Surrogate-model predictions

When LuRh<sub>2</sub>(110) on ThIr<sub>5</sub>(10-10) is calculated with ML-r²SCAN+rVV10, the work of separation is 3.99 J/m².